Predictions of a model fitted to DFT for possibly hypothetical materials:

| crystal | space group | functional | remark | result |
|---|---|---|---|---|
| amorphous Ca60Ge29La11 oxide | - | ML-r²SCAN+rVV10 | a learned potential made the glass | mass density ρ_m 3.95 g/cm³ |
| rhombohedral magnesium tin oxide (MgSn₆O₇) | R3, #146 | ML-DFT-HSE06 | - | predicted band gap E_g 2.03 eV |
| tetragonal lanthanum oxytelluride (103) with a cubic nickel monoaluminide (111) overlayer | - | ML-r²SCAN+rVV10 with HSE06 band edges | this method failed a lab check | Schottky barrier height for electrons 1.18 eV |
| InOs | Pm-3m | ML-DFT-r2SCAN | without LO-TO splitting | top zone-centre optical mode 187 cm⁻¹ |
| rhombohedral W₂O₃(FeO₃)₂ | R32, #155 | ML-DFT-r2SCAN | - | high-frequency dielectric constant ε_∞ (r2SCAN) 5.03 |
| amorphous Al₂O₃–GeO₂–Bi₂O₃ (36.5 mol% Al₂O₃, 54 mol% GeO₂, 9.5 mol% Bi₂O₃) | - | ML-DFT-r2SCAN | a learned potential made the glass | static relative permittivity 9.8 |
| rhombohedral Yb-Ni-Ga compound YbNiGa | R3m, #160 | ML-DFT-r2SCAN | - | compression modulus 79 GPa |
| amorphous Ta50Zn33Ti17 oxide | - | ML-r²SCAN with HSE06's shift | a learned potential made the glass; this method failed a lab check | predicted optical band gap E_g from the Tauc plot 4.41 eV |